Estimates for ideal, clean interfaces

## Ta<sub>2</sub>O<sub>5</sub>(100)/Cu(001) interface
surrogate r²SCAN+rVV10 results
remark: this method failed a lab check: a work of adhesion's change between two substrates
ideal work of separation (W<sub>sep</sub>): 1 J m-2

## TiO<sub>2</sub>(100) (P4<sub>2</sub>/mnm) with a PbFCl-type LaSF(001) overlayer
surrogate r²SCAN+rVV10 results
separation work: 0.35 J m-2

## P6/mmm CoSn(20-21) on I4/m Hf5Te4(110)
surrogate r²SCAN+rVV10 results
separation work: 1.31 J m-2

## Pnnm CrB4(101) on Pbca PdS2(001)
surrogate r²SCAN+rVV10 results
remark: this method failed a lab check: work of separation
separation work: 1.39 J m-2

## Fm-3m ZrB12(100) on P4132 Ta3Al2C(100)
surrogate r²SCAN+rVV10 results
separation work: 4.96 J m-2

## hexagonal MoC(10-10) with a bcc Mo(100) overlayer
surrogate r²SCAN+rVV10 results
separation work: 5.47 J m-2

## Fm-3m LiI(100) on Fm-3m NaCl(100)
surrogate r²SCAN+rVV10 results
separation work: 0.23 J m-2

## cubic BP(100) with a tetragonal MgF<sub>2</sub>(100) overlayer
surrogate r²SCAN+rVV10 results
separation work: 0.41 J m-2

## orthorhombic Bi<sub>2</sub>S<sub>3</sub>(100) with an antifluorite K<sub>2</sub>Te(110) overlayer
surrogate r²SCAN+rVV10 results
separation work: 0.36 J m-2

## GaPO<sub>4</sub>(01−12)/Al(111) interface
surrogate r²SCAN+rVV10 results
remark: this method failed a lab check: a work of adhesion's change between two substrates
ideal work of separation (W<sub>sep</sub>): 1.35 J m-2

## rhombohedral Sb<sub>2</sub>TeSe<sub>2</sub>(0001) with a cubic Mo<sub>3</sub>Ge(111) overlayer
surrogate r²SCAN+rVV10 results
remark: this method failed a lab check: work of separation
separation work: 2.52 J m-2

## orthorhombic BaAg<sub>2</sub>(011) with a hexagonal ZrNi<sub>3</sub>(0001) overlayer
surrogate r²SCAN+rVV10 results
separation work: 2.05 J m-2